Task: estimate the ML-r²SCAN with HSE06 band edges result for tungsten on the zinc site (W(Zn)) in As4 Ga2 Si1 Zn1 (I-42m) (in the growth that favours it most) (remark: further charges may be stable).
Answer: ΔH_f (E_F = E_VBM + E_g/2) 3.04 eV

Task: estimate the ML-r²SCAN with HSE06 band edges result for an oxygen-site vacancy (V(O)) in Mn3 Na2 O8 Zn1 (C2) (in the growth that favours it most) (remark: further charges may be stable).
Answer: ΔH_f (E_F = E_VBM + E_g/2) 1.09 eV

Task: estimate the ML-r²SCAN with HSE06 band edges result for a tellurium interstitial defect (Te(i)) in O1 Zn1 (P42/mcm) (in the growth that favours it most) (remark: further charges may be stable).
Answer: ΔH_f (E_F = E_VBM + E_g/2) 4.17 eV

Q: What does ML-r²SCAN+rVV10 with HSE06 band edges give for Ba vacancy in Ba2BiInS5 (Cmc21) (in the growth that favours it most) (remark: further charges may be stable)?
A: The ΔH_f (E_F = E_VBM + E_g/2) is 1.02 eV.

Q: What does ML-r²SCAN with HSE06 band edges give for gallium on the lutetium site (Ga(Lu)) in Lu1 O3 Y1 (Pnma) (in the growth that favours it most) (remark: further charges may be stable)?
A: The ΔH_f (E_F = E_VBM + E_g/2) is 0.98 eV.

Q: What does ML-r²SCAN with HSE06 band edges give for Zr on Er's site in Er2HfTe5 (Pnma) (in the growth that favours it most) (remark: further charges may be stable)?
A: The ΔH_f (E_F = E_VBM + E_g/2) is 0.53 eV.

Q: What does ML-r²SCAN with HSE06 band edges give for the indium self-interstitial (In(i)) in Ca1 In2 S4 (Cccm) (in the growth that favours it most) (remark: further charges may be stable)?
A: The ΔH_f (E_F = E_VBM + E_g/2) is 0.69 eV.

Q: What does ML-r²SCAN+rVV10 with HSE06 band edges give for iodine on the selenium site (I(Se)) in Cu1 La3 Se7 Si1 (P63) (in the growth that favours it most) (remark: further charges may be stable)?
A: The ΔH_f (E_F = E_VBM + E_g/2) is 1.16 eV.

Task: estimate the ML-r²SCAN with HSE06 band edges result for a rubidium-site vacancy (V(Rb)) in Hf1 N3 Rb1 Ti1 (Cmcm) (in the growth that favours it most) (remark: further charges may be stable).
Answer: ΔH_f (E_F = E_VBM + E_g/2) 1.21 eV

Task: estimate the ML-r²SCAN with HSE06 band edges result for Tl on Pb's site in Pb5Zr4TiO15 (Cm) (in the growth that favours it most) (remark: further charges may be stable).
Answer: ΔH_f (E_F = E_VBM + E_g/2) -0.21 eV

Q: What does an ML model of the study of a defect (r²SCAN, against HSE06's band edges) give for a selenium-site vacancy (V(Se)) in Pd3 Rb2 Se4 (Fmmm) (remark: further charges may be stable)?
A: The defect formation energy E_f (E_F at midgap, most favorable chemical potentials) is 1.25 eV.

Task: estimate the ML model of the study of a defect (r²SCAN+rVV10, against HSE06's band edges) result for magnesium on the gallium site (Mg(Ga)) in As3 Ga2 In1 (Cc) (remark: further charges may be stable).
Answer: defect formation energy E_f (E_F at midgap, most favorable chemical potentials) 0.37 eV

Q: What does ML-r²SCAN with HSE06 band edges give for vanadium on the lanthanum site in Cu1 La1 S1 Te1 (P21/c) (in the growth that favours it most) (remark: further charges may be stable)?
A: The ΔH_f (E_F = E_VBM + E_g/2) is 1.47 eV.

Q: What does ML-r²SCAN+rVV10 with HSE06 band edges give for Ni on Ge's site in Ga2GeTe (I-42d) (in the growth that favours it most) (remark: further charges may be stable)?
A: The ΔH_f (E_F = E_VBM + E_g/2) is 1.64 eV.

Task: estimate the ML-r²SCAN with HSE06 band edges result for chlorine on the oxygen site (Cl(O)) in schafarzikite-type MgSb2O4 (in the growth that favours it most) (remark: further charges may be stable).
Answer: ΔH_f (E_F = E_VBM + E_g/2) 0.95 eV

Task: estimate the ML model of the study of a defect (r²SCAN, against HSE06's band edges) result for a copper interstitial defect (Cu(i)) in Ag2 Be1 S4 Si1 (I-4) (remark: further charges may be stable).
Answer: defect formation energy E_f (E_F at midgap, most favorable chemical potentials) 1.83 eV

Q: What does ML-r²SCAN with HSE06 band edges give for F vacancy in BaMoF6 (Cmme) (in the growth that favours it most) (remark: further charges may be stable)?
A: The ΔH_f (E_F = E_VBM + E_g/2) is 0.66 eV.

Task: estimate the ML-r²SCAN with HSE06 band edges result for iron on the gallium site (Fe(Ga)) in Ag2 Al1 Ga1 S4 (I-4) (in the growth that favours it most) (remark: further charges may be stable).
Answer: ΔH_f (E_F = E_VBM + E_g/2) 0.17 eV

Task: estimate the ML model of the study of a defect (r²SCAN, against HSE06's band edges) result for iodine on the selenium site (I(Se)) in Bi4 O4 Se3 (Amm2) (remark: further charges may be stable).
Answer: defect formation energy E_f (E_F at midgap, most favorable chemical potentials) 1.86 eV

Q: What does an ML model of the study of a defect (r²SCAN+rVV10, against HSE06's band edges) give for Ba vacancy in Ba2O3 (P21/c) (remark: further charges may be stable)?
A: The defect formation energy E_f (E_F at midgap, most favorable chemical potentials) is -0.28 eV.

Task: estimate the ML model of the study of a defect (r²SCAN, against HSE06's band edges) result for a carbon interstitial defect (C(i)) in As3 Co1 (Im-3) (remark: further charges may be stable).
Answer: defect formation energy E_f (E_F at midgap, most favorable chemical potentials) 4.25 eV

Q: What does ML-r²SCAN+rVV10 with HSE06 band edges give for silver on the tellurium site (Ag(Te)) in As1 Si1 Te3 (R-3) (in the growth that favours it most) (remark: further charges may be stable)?
A: The ΔH_f (E_F = E_VBM + E_g/2) is 1.13 eV.

Q: What does ML-r²SCAN+rVV10 with HSE06 band edges give for an antimony-site vacancy (V(Sb)) in B7 In1 Sb8 (F-43m) (in the growth that favours it most) (remark: further charges may be stable)?
A: The ΔH_f (E_F = E_VBM + E_g/2) is 3.18 eV.

Task: estimate the ML-r²SCAN with HSE06 band edges result for antisite niobium on the indium sublattice (Nb(In)) in In1 Nb1 O6 Sr2 (Fm-3m) (in the growth that favours it most) (remark: further charges may be stable).
Answer: ΔH_f (E_F = E_VBM + E_g/2) -1.33 eV